At the ML-DFT-r2SCAN level, rhombohedral ordered Sb2Te1.5Se1.5 in R3m (remark: without LO-TO splitting) shows a highest zone-center phonon of 191 cm-1.